Surrogate-model predictions (not calculations)

Q: What does ML-r2SCAN give for Ba6ZrMo2N7 (C2/c, monoclinic)?
A: The energy of formation is -1.0 eV/atom.